According to ML-r2SCAN+rVV10, Tl2ZnTe2 [Pmn21] has a shear modulus of 10.4 GPa.

At the ML-r2SCAN level, amorphous Si52Al41B7 oxide (remark: a learned potential made the glass) shows an ε(0) of 5.12.

According to ML-r2SCAN, Co31B31P19Fe19 glass (remark: a learned potential made the glass) has a material density of 6.65 g/cm^3.

According to ML-r2SCAN, Sc14Os3Te8 (201) [P4/mnc] has a workfunction of 3.40 eV.

At the ML-r2SCAN level, Yb3BeSn6 [P-1] shows a formation energy of -0.45 eV/atom.

At the ML-r2SCAN level, C5H5BrCuN3O2 [P21/c] shows a mean linear CTE at 300 K of 20.7 ppm/°C.

At the ML-r2SCAN+rVV10 level, 72Al2O3–28Nb2O5 glass (mol%) (remark: a learned potential made the glass) shows a modulus of elasticity of 134 GPa.

According to ML-r2SCAN+rVV10 with HSE06 band edges, V_Sc in ScGaHfO5 [P2/m] (remark: further charges may be stable) has a transition level ε(0/1+) measured from the VBM of 1.20 eV.